Surrogate-model predictions

According to surrogate r²SCAN+rVV10, Pnnm Pd2B(010) on P63/mmc V2AlC(0001) has an ideal work of separation of 4.1 J/m2.

At the surrogate r²SCAN+rVV10 level, a hexagonal MgB2 (10-11)/CsCl-type ErMg (111) stack shows an ideal work of separation of 2.48 J/m2.

At the surrogate r²SCAN+rVV10 level, a cubic VN (100)/face-centered cubic Al (111) stack shows an ideal work of separation of 1.24 J/m2.

According to surrogate r²SCAN+rVV10, a hexagonal MnSb (10-10)/hexagonal NbN (10-11) stack has an ideal work of separation of 2.36 J/m2.

According to surrogate r²SCAN+rVV10, Pnma LaYO3(001) on Immm RbO(001) has an ideal work of separation of 0.3 J/m2.

According to surrogate r²SCAN+rVV10, a tetragonal CuAl2 (110)/monoclinic As2Se3 (010) stack (remark: this method failed a lab check: work of separation) has an ideal work of separation of 0.94 J/m2.

According to surrogate r²SCAN+rVV10, a CaCu5-type YCo5 (11-21)/tetragonal Nb4N5 (100) stack has an ideal work of separation of 2.72 J/m2.

At the surrogate r²SCAN+rVV10 level, an α-Co2Si (001)/monoclinic TaSb2 (10-1) stack shows an ideal work of separation of 2.62 J/m2.